Learned estimates of DFT results for known or invented materials

Compound  Theory  Areal energy density of the interface [J/m^2]
Pd3Pb/GaP(110) contact  ML-r²SCAN  0.35
VAu2/CdSe(0001) contact  ML-r²SCAN  0.56
GdB6/Ge(100) contact  ML-r²SCAN  0.98
RhSb/BeTe(001) contact  ML-r²SCAN  0.93
Pd/O-terminated diamond(100) contact  ML-r²SCAN  0.22
NiP3/Si(111) contact  ML-r²SCAN  0.57
PdZn/Ge(110) contact  ML-r²SCAN  0.81
ZrNi3/H-terminated diamond(110) contact  ML-r²SCAN  1.13
AuCu on β-Ga2O3(001)  ML-r²SCAN  1.68
ScIr/ZnTe(110) contact  ML-r²SCAN  0.51
Sc3RuC4 on GaN(000-1)  ML-r²SCAN  0.17
MoNi4/CdZnTe2(110) contact  ML-r²SCAN  1.18
Na/GaAs(100) contact  ML-r²SCAN  -0.61
NbGa3/Ga2AsSb(001) contact  ML-r²SCAN  1.06
VPt/α-Ga2O3(0001) contact  ML-r²SCAN  0.51
Hf2Cu/GaSb(110) contact  ML-r²SCAN  0.21
Zr3In on F-terminated diamond(111)  ML-r²SCAN  -4.42
RuB2/Ge(111) contact  ML-r²SCAN  1.30
BeCu/GaN(0001) contact  ML-r²SCAN  0.20
ScIn3 on Si(111), with segregated Hf  ML-r²SCAN  0.30
Fe3Ge/GaN(0001) contact  ML-r²SCAN  2.53
YIn3/Si(100) contact  ML-r²SCAN  0.72
Bi/BAs(001) contact  ML-r²SCAN  0.65
ZrC on In2AsP(001)  ML-r²SCAN  0.24
Ni2Ge/H-terminated diamond(110) contact  ML-r²SCAN  0.49
YGa6 on Si(110)  ML-r²SCAN  0.50
CaSn3 on 4H-SiC(0001)  ML-r²SCAN  1.35
ErSb/AlGaSb2(001) contact  ML-r²SCAN  0.63
RhIn on Si(111), with segregated B  ML-r²SCAN  0.23
Pd5In3 on InAs(001)  ML-r²SCAN  0.77
Ru/AlGaAs2(001) contact  ML-r²SCAN  1.40
Pt3In/GaSb(100) contact  ML-r²SCAN  -0.06